La2MnCr2PO11 (space group P1) by ML-r2SCAN+U and HSE06 => optical dielectric constant 3.92
Cs2ZrIBr5 (space group C2/c) by ML-r²SCAN => ε_∞ (r2SCAN) 3.48
DyGaO3 (space group Pnma) by ML-PBE0 => optical dielectric constant 3.98
CdIn2Te3Se2 (space group Fdd2) by ML-r2SCAN and r2SCAN+rVV10 => optical dielectric constant 9.4
Nd2MgSnO6 (space group P21/c) by ML-r²SCAN => optical dielectric constant 4.06
TaC2O6 (space group Pa-3) by ML-r²SCAN => optical dielectric constant 3.29
Pb2WO5 (space group Cc) by ML-r²SCAN => optical dielectric constant 5.03
Zr2FePdBi2 (space group I-42d) by ML-r²SCAN => ε_∞ (r2SCAN) 21.5
Mg2CdZn2Se5 (space group Cmc21) by ML-r²SCAN => ε_∞ (r2SCAN) 5.35
Zn4MnSe5 (space group Cm) by ML-r2SCAN and PBEsol+U => optical dielectric constant 6.88
Mg3O2S (space group Amm2) by ML-HSE => optical dielectric constant 3.49
Al2Fe2Cu4NiO9 (space group R-3m) by ML-HSE => optical dielectric constant 5.50
CaYAlNi3Se7 (space group Pnma) by ML-HSE06, on the structure from r2SCAN+rVV10 => electronic contribution to the relative permittivity at the HSE06 level 8.9
Lu2HfSnS6 (space group Fdd2) by ML-HSE => optical dielectric constant 7.24
BaY2Te4 (space group Pnma) by ML-HSE => optical dielectric constant 7.18
BeIn2S4 (space group Pnma) by ML-r2SCAN and r2SCAN+rVV10 => optical dielectric constant 6.61
Zn5Te4Se (space group R3m) by ML-r²SCAN => ε_∞ (r2SCAN) 7.48
Ba4NiO6 (space group R-3c) by ML-HSE => optical dielectric constant 4.70
SrZnBiH (space group P3m1) by ML-r²SCAN => optical dielectric constant 12.1
CaAsH3 (space group P4/mbm) by ML-r²SCAN => ε_∞ (r2SCAN) 5.37
ErCuS2 (space group Pnma) by ML-r²SCAN => optical dielectric constant 7.13
Zn2MnTeO6 (space group Fm-3m) by ML-HSE => optical dielectric constant 4.05
NaEuHfNbO6 (space group F-43m) by ML-r2SCANh => optical dielectric constant 4.94
CuYO2 (space group P63/mmc) by ML-r2SCANh => optical dielectric constant 4.25
Rb12Zn6Cd3Hg5Se8S12 (space group I-42m) by ML-r²SCAN => optical dielectric constant 5.16
CsAlP2Se7 (space group C2) by ML-r²SCAN => ε_∞ (r2SCAN) 5.40
scheelite-type LaAsO4 by ML-HSE => optical dielectric constant 3.55
RbB3O5 (space group P212121) by ML-r²SCAN => optical dielectric constant 2.35
SbF5 (space group I4/m) by ML-HSE => optical dielectric constant 2.10
SrCa2RhO6 (space group P21/c) by ML-r²SCAN => ε_∞ (r2SCAN) 7.39
KMgTe2IrO10 (space group R3) by ML-r2SCANh => optical dielectric constant 4.70
CdTeO3 (space group P21/m) by ML-HSE => optical dielectric constant 4.05